# Approximate values from a learned model for known or invented materials (not simulated directly)

ML-r2SCAN+rVV10 run on film of cubic niobium nitride (100) on orthorhombic Ag3PSe4 (110) (remark: this method failed a lab check) finished: work of separation W_sep = 1.0 J m⁻²
ML-r²SCAN run on C14H22N8O12 [P-1] finished: E_f = -0.4 eV atom⁻¹
ML-r²SCAN run on FeCo4Al5 [P21], (100) surface finished: E_surf = 2.2 J m⁻²
ML-r²SCAN run on Mg0.63Al0.37OxNy glass (N/(N+O) = 0.39) (remark: a learned potential made the glass) finished: formation energy per atom = -2.1 eV atom⁻¹